CrTiTaO6 [P42nm] by ML-HSE06 => estimated bandgap 3.5 eV
Ca₃Co₃N₅ [No. 2], (11̄4) facet by ML-RPBE => RPBE adsorption energy of H -0.8 eV
Pt(100)/BaTe₃(001) stack by ML-r²SCAN+rVV10 (remark: this method failed a lab check) => work of separation per unit area 2.6 J m⁻²
La₂Co₂CuSi₂Ni₄ [No. 8] by ML-r2SCAN => modulus of rigidity 48 GPa
AgIr₂F₁₁ [No. 140], 300 K by ML-r2SCAN => lattice thermal conductivity κ_l in the absence of isotopic disorder 0.8 W/(m·K)
bilayer TlSb2S4Cl by ML-r²SCAN+rVV10 (remark: this method failed a lab check) => separation energy per unit area 0.38 J m⁻²
tellurium trioxide [No. 2], (001) facet by ML-r2SCAN => valence band maximum below the vacuum level 8.4 eV
Ba₄Ga₄O₁₁ [No. 38], neutral V_O, under oxygen-rich conditions by ML-r2SCAN => energy of formation 1.2 eV
LaCuGa3 [I4mm] by ML-r2SCAN (remark: without LO-TO splitting) => ω_max(Γ) 225 1/cm
Hg0.6875Cd0.3125Te/CdS0.1875Te0.8125 on CdTe(001) by ML-HSE06 with spin–orbit coupling (remark: this method failed a lab check) => valence band lineup (Hg₀.₆₈₇₅Cd₀.₃₁₂₅Te measured from CdS₀.₁₈₇₅Te₀.₈₁₂₅) 0.4 eV
Ba₃PY [No. 11] by ML-r²SCAN+rVV10 => modulus of rigidity 7 GPa
CsMnCl₃·2H₂O [No. 54] by ML-r²SCAN+U and HSE06 => total (electronic + ionic) dielectric constant 7